Task: estimate the ML-r2SCAN result for Ba2Ag3Al5Sn (space group P-6m2).
Answer: average sound velocity 2.51 km s⁻¹

Q: What does ML-r2SCAN give for BaZr(AsO4)2 (space group C2/m)?
A: The average sound velocity is 3.02 km s⁻¹.